- As2Mg3Na5O10 (space group I-4m2): ML-r²SCAN+U (remark: without LO-TO splitting) highest zone-center phonon 755 cm⁻¹
- O2RbSc (space group R-3m): ML-r²SCAN (remark: without LO-TO splitting) highest zone-center phonon 535 cm⁻¹